Output of a DFT surrogate (not first-principles results)

At the ML-r²SCAN+rVV10 level, the (0 1 1) surface of Au3In2Sb [Cmcm] shows a work function φ of 4.46 eV. According to ML-r2SCAN meta-GGA, the (4 0 -1) surface of P2PdS3Sc6 [C2/m] has a work function φ of 3.35 eV.